## tetragonal Be10O7N2 in P4/mbm, tetragonal
ML-r2SCAN results
me*: 0.56 m_e

## triclinic niobium manganese fluoride (Nb2MnF12) in P-1, triclinic
ML-r²SCAN+U+rVV10 results
me*: 30 m_e

## trigonal Zr2N2O in P-3m1, trigonal
ML-r2SCAN results
me*: 0.56 m_e

## monoclinic Hg2Sb9H22C9S2Br4 in P21, monoclinic
ML-r²SCAN+rVV10 results
me*: 0.90 m_e